However they are worded, all statements below give machine-learned estimates of the named method's results, not calculations or measurements. Some random noise has been added.

The ML-estimated r2SCAN value of the interface segregation energy (referenced to the dopant inside the semiconductor, negative if the best interface site attracts it) for Ni3Ge on Si(001) with magnesium on the Si sublattice at the interface (remark: an idealized interface) is about -3.22 eV.
In the ML-estimated r2SCAN description of substitutional silicon on the Ge site at the junction of Be (hcp) and Ge(110) (remark: an idealized interface), the dopant segregation energy is -0.4 eV.
The value we adopt for the ML-estimated r2SCAN segregation energy (negative when the best interface site is more stable than a site inside the semiconductor) of the carbon interstitial at an interface site in the Zr2Ag/Si(001) stack (remark: an idealized interface) is -3.0 eV.
The binding energy (positive if they attract) (between neutral defects) for a cadmium–barium defect pair (Cd_In–Ba_In) in InP, according to ML-estimated HSE06, is about 0.7 eV.
As for the Sb–H complex (Sb_O–H_O) in rutile GeO2 (P4_2/mnm), the binding energy (neutral pair from neutral constituents, positive = bound) with ML-estimated HSE06 comes out at about 0.13 eV.
For Ta(110) on rhombohedral trifluoride-type AlF3(10-10) with a sheet density of 5.0e14 phosphorus atoms per cm² trapped beneath the film (remark: this method failed a lab check: a work of adhesion's change between two substrates), the relaxed separation energy per unit area expected from ML-estimated r2SCAN+rVV10 is 0.33 J m⁻².
As for the palladium–oxygen complex (Pd_Ga–O_N) in wurtzite gallium nitride (P63mc), the pair binding energy for neutral pair from neutral constituents (energy cost of separating the pair) with ML-estimated HSE06 comes out at about 1.7 eV.
For Ni on Ge's site next to interstitial Cu in zinc-blende SiGe (F-43m, an ordered alloy), the binding energy (positive if they attract) (between neutral defects) at the ML-estimated HSE06 level of theory is 2.0 eV.
